# A fitted model's guesses for materials that may not exist

Calculations on ScHfTi2P2 in I4mm with ML-r²SCAN yield a shear-wave speed c_s of 3.79 km/s.
With ML-r²SCAN, we obtain for uranium chromium carbide (U2Cr2C3) in C2/m, No. 12 a largest on-site spin moment (sphere-integrated) of 1.47 μ_B.
Calculations on gallium nickel aluminum sulfide (Ga3NiAlS7) in P63, No. 173 with ML-r2SCAN and HSE06 yield a highest piezoelectric harvester figure of merit of 0.25 GPa.
Calculations on Nb5Al7 intermetallic in Imm2, No. 44 with ML-r²SCAN yield a Young's modulus of 244 GPa.
With ML-r2SCAN+rVV10 shifted to the HSE06 gap, we obtain for C5H11IN2FS in P-1, No. 2 a linear absorption coefficient (direct transitions, 589 nm) of 0.0 per μm.
Calculations on MgInNi6IrPd3 in Cmcm, No. 63 with ML-r²SCAN yield a C_abs/V of a small sphere in water (700–1350 nm) of 3.61 μm²/μm³.
Calculations on Fm-3m Al(100) on Cmcm BaPdS2(110) with ML-r2SCAN+rVV10 with HSE06 band edges (remark: this method failed a lab check) yield a Schottky barrier to the valence band of 1.09 eV.
With ML-r²SCAN, we obtain for Sm4Co7RhAu2 intermetallic in Pmmn, No. 59 an ε_2 at 2 eV excluding the intraband (Drude) term of 22.8.
Calculations on a neutral vacant tungsten site in tungsten nickel germanide (WNiGe8) in P-31c, No. 163 (W-rich) with ML-r²SCAN yield a change in total magnetic moment of 0.00 μ_B.
Calculations on Zr2GaZn2 intermetallic in P4/mbm, No. 127 with ML-r²SCAN yield a DOS(E_F) of 0.462 per eV per atom.
With ML-r²SCAN, we obtain for HfZrPt intermetallic in P4/nmm, No. 129 a spectral reflectance R(λ) at 650 nm of 57.9 %.
Calculations on Tb4N2Se3 in C2/m with ML-r²SCAN yield a highest phonon frequency ω_max of 692 cm⁻¹.
Calculations on cobalt tantalum molybdenum oxide (Co6Ta2Mo2O17) in R32, No. 155 with ML-r2SCAN+U yield a slope of ln(magnetic moment) vs. ln(volume) of 0.10.
With ML-HSE, we obtain for SrThN2 in R-3m an estimated minimum direct energy gap of 1.81 eV.
With ML-r2SCAN+rVV10, we obtain for cubic NaBr(100)/tetragonal Ta2Si(101) a minimum atom–atom distance between film and substrate of 2.77 angstrom.
With ML-r²SCAN, we obtain for ScMoBC in Cmcm, No. 63 a product of electrical resistivity ρ and carrier mean free path λ of 20.6 ×10⁻¹⁶ Ω m².